## cubic gallium monophosphide (GaP) (space group F-43m, cubic), (1 1 0) slab
ML-r2SCAN results
adsorption energy of CO by r2SCAN: -0.46 eV

## cubic Ba3PbZn4 (space group Pm-3m, cubic), (1 1 0) slab
ML-RPBE results
adsorption energy of H by RPBE: -0.16 eV

## monoclinic As3Cu2PSi2 (space group C2, monoclinic), (0 1 0) slab
an ML model of the study of adsorption in HSE06 (starting from r2SCAN's structures) results
adsorption energy of H by HSE06: -0.54 eV

## La3Rh7P4 (space group C2/m), (20-1) surface
ML-RPBE results
adsorption energy of H by RPBE: -0.51 eV

## Co5Ge6 (space group R-3m), (01-15) surface
ML-r2SCAN results
adsorption energy of O by r2SCAN: 0.05 eV

## tetragonal Cr2IrMnN (space group P4/mmm, tetragonal), (2 1 2) slab
ML-RPBE results
adsorption energy of CO by RPBE: -1.88 eV

## rhombohedral Cl18Cs2SrTa6 (space group R-3, rhombohedral), (01-12) slab
ML-BEEF-vdW, on RPBE's structures results
adsorption energy of OH by BEEF-vdW: -0.08 eV

## monoclinic Al3O6Rh (space group P2_1/c, monoclinic), (1 0 2) slab
ML-RPBE results
adsorption energy of H by RPBE: -0.89 eV